ML-r2SCAN+rVV10 gives Ac2MgHfTe6 (actinium magnesium hafnium telluride) (space group P2_1/c, No. 14) an estimated energy gap of 1.03 eV.
ML-DFT (r2SCAN) gives Pb2Nb4LaSr3O14 (space group P2, No. 3) an estimated energy gap of 0.00 eV.
ML-DFT (r2SCAN) gives Mg2Ba2As2O (space group I4/mmm, No. 139) an estimated energy gap of 0.94 eV.
ML-DFT (r2SCAN) predicts that Rb2Th4SbO4(TaO4)5 (space group C2) has an estimated energy gap of 3.84 eV.
ML-r2SCAN+U gives Cr2Mo2As2O9 (space group C2/c) an estimated energy gap of 0.98 eV.
ML-DFT (r2SCAN) gives Cs3NdSb2O6 (space group P-3) (remark: 4f levels left out) an estimated energy gap of 3.37 eV.
ML-DFT (r2SCAN) predicts that the Ca-Ni-Ga compound Ca4Ni3Ga (space group Pmm2, No. 25) has an estimated energy gap of 0.00 eV.
ML-r2SCAN+rVV10 predicts that GdThO3 (space group Cmcm) has an estimated energy gap of 0.00 eV.
ML-r2SCAN+rVV10 gives CuSn2O6 (copper tin oxide) (space group P2_1/c, No. 14) an estimated energy gap of 0.15 eV.
ML-r2SCAN+rVV10 gives In4GeS3 (space group Pmmn, No. 59) an estimated energy gap of 0.00 eV.
ML-DFT (PBEsol) predicts that MgTi11B24 (space group R-3m) has an estimated energy gap of 0.00 eV.
ML-DFT (r2SCAN) gives NaAgAu (space group Pnma) an estimated energy gap of 0.00 eV.
ML-DFT (r2SCAN) gives Ti2FeCoSi (space group P4/nmm) an estimated energy gap of 0.00 eV.
ML-r2SCAN0 gives CaTaAsO6 (space group P-1) an estimated energy gap of 6.41 eV.
ML-DFT (r2SCAN) predicts that Mg3Rh4Zn4 (space group I-43m) has an estimated energy gap of 0.00 eV.
ML-DFT (r2SCAN) predicts that SiIr2Ru2SO13 (space group C2, No. 5) has an estimated energy gap of 0.00 eV.